Compound	Symmetry	System	Method	Remark	Result
amorphous La81Zr19 oxynitride with 30% N	-	-	ML-r2SCAN+rVV10	a learned potential made the glass	ΔE_form -3.0 eV per atom
melt-quenched amorphous 67TiO2-23GeO2-10HfO2 (mol%)	-	-	ML-r2SCAN	a learned potential made the glass	dielectric constant κ (static) 20
orthorhombic Ca2FeO2(BO3)	Pbam	-	ML-r2SCAN+U and HSE06	-	static dielectric constant κ 15
orthorhombic Sc5Sr	Cmmm	-	ML-r2SCAN	-	E_form 0.1 eV per atom
Ge(111)/Lu5Si3 interface	-	-	ML-r2SCAN	-	interfacial energy -0.1 J/m²
(011) monoclinic Sn(SO4)2 surface	P21/c	-	ML-r2SCAN	-	E_surf 0.5 J/m²
tetragonal EuTi2P2	I4/mmm	neutral Eu vacancy (V_Eu), Eu-rich	ML-r2SCAN	-	formation enthalpy 3.0 eV
orthorhombic CePaTe4	Imm2	-	ML-r2SCAN+rVV10	-	shear modulus of elasticity 30 GPa
orthorhombic BiAsO3	Pna21	Na atom occupying a Bi lattice site (Na_Bi)	an ML model of the study of a defect (r2SCAN, against HSE06's band edges, with one trapped carrier's self-interaction removed)	further charges may be stable	E_form (mid-gap Fermi level, growth conditions favoring the defect) 0.3 eV
trigonal PbCd2S3	P-3m1	-	ML-r2SCAN	without LO-TO splitting	top zone-centre optical mode 247 cm^-1
PrMoB4	P6/mmm	(20-23) surface	ML-r2SCAN	-	workfunction 3.1 eV
As8S9	P2/c	F on S's site	an ML model of the study of a defect (r2SCAN+rVV10, against HSE06's band edges)	further charges may be stable	E_form (mid-gap Fermi level, growth conditions favoring the defect) 1.1 eV